Every entry in this file is a machine-learned estimate of what the listed functional would return, not a calculated or measured result. Some random noise has been added.

Note that the ML-estimated DFT-HSE06 binding energy (neutral defects, energy cost of separating the pair) for Be on Ga's site next to interstitial Li in zinc-blende GaAs (F-43m) is about 1.5 eV.
At the ML-estimated DFT-HSE06 level, the pair binding energy (energy of the isolated neutral defects minus that of the neutral pair) for vanadium at a site normally held by W as a nearest neighbour of a single S vacancy in 1L-WS2 is 0.9 eV.
For a gold–manganese defect pair (Auᵢ–Mnᵢ) in cubic Y₂O₃ (#206), the ML-estimated DFT-HSE06 binding energy E_b for neutral defects (positive means attraction) is 3.72 eV.
The predicted work of separation after relaxation for the Sc(0001)/Ta-terminated Ta2B(001) (CuAl2 type) interface with 8.5 atoms/nm² of Cl (remark: not checked against measurements), using ML-estimated DFT-r2SCAN, is 0.2 J/m².
For the Ga-on-Si substitution at the K/Si(001) interface (remark: an idealized interface), we find the ML-estimated DFT-r2SCAN energy of segregation (dopant at the optimal interface site minus dopant in the semiconductor) to be -0.95 eV.
ML-estimated DFT-r2SCAN dopant segregation energy (positive if the dopant prefers the semiconductor interior to every interface site) for a single S interstitial at the interface of Si(110) with an overlayer of Pt2Si (ThH2 type) (remark: an idealized interface): about -1.04 eV.
At the ML-estimated r²SCAN+rVV10 level, the separation energy per unit area (after relaxation, impurity kept on the side that minimizes the energy) for Sn(100) on LiNbO3(11-20) (lithium niobate type) with F at 1.08 monolayer coverage where the two meet (remark: this method failed a lab check: a work of adhesion's change between two substrates) is 1.2 J/m².
We report the ML-estimated r²SCAN+rVV10 film-substrate work of separation (including relaxation, with the impurity remaining on the surface where it is more stable) for Ag(111) on Ti-terminated Ti5Si3(10-11) (Mn5Si3 type) with N at an areal density of 13.9 nm^-2 trapped beneath the film (remark: this method has passed no lab check, and failed one on pairs that react) as 0.9 J/m².
Within ML-estimated DFT-HSE06, the binding energy Eb (neutral pair from neutral constituents, > 0 is attractive) for the As_W–Li_i center in 2H-Se2W comes to 1.70 eV.
Question: For the nickel interstitial adjacent to a platinum-for-aluminum substitution in wurtzite aluminium nitride, what is the E_b for neutral defects (positive if bound) in ML-estimated DFT-HSE06? Answer: 2.7 eV.
Question: For the S_{O}-Au_{Ti} complex in anatase titania (I4₁/amd), what is the association energy for neutral pair from neutral constituents (isolated defects minus complex) in ML-estimated DFT-HSE06? Answer: about 1.54 eV.
Result for the Cr–F complex (CrSi–FSi) in Si (silicon), ML-estimated DFT-HSE06 level, pair binding energy (positive = bound) for neutral defects: 2.5 eV.
Note that the ML-estimated DFT-HSE06 association energy for neutral pair from neutral constituents (positive = bound) for a defect pair of B replacing Zr and an interstitial Al atom in HfZrO4 (Pc, monoclinic, ordered alloy) is about 6.52 eV.
When a layer of Ir(001) on a substrate of Pd2Si(10-11) (Fe2P type) with Si at 9.4 atoms per nm² sandwiched between them (remark: not checked against measurements) is treated with ML-estimated DFT-r2SCAN, the relaxed work of separation is 1.97 J/m².
For the vanadium interstitial at the interface that Si(110) forms with Pt (fcc) (remark: an idealized interface), ML-estimated DFT-r2SCAN gives the interfacial segregation energy (energy at the preferred interface site, taking the semiconductor interior as zero) as about -1.8 eV.
Using ML-estimated DFT-HSE06, we find that the binding energy Eb (neutral defects, energy released on pairing) for La on Ge's site next to Ru on Ge's site in zinc-blende SiGe (F-43m, an ordered alloy) is 1.44 eV.
If ML-estimated DFT-r2SCAN is used for AgMg(110)/TiSi-terminated Ti5Si3(10-11) (Mn5Si3 type) with 9.0 F atoms per square nanometre between film and substrate (remark: not checked against measurements), the resulting work of separation (relaxed, with the impurity staying on whichever surface gives the lower energy) is about 1.3 J/m².
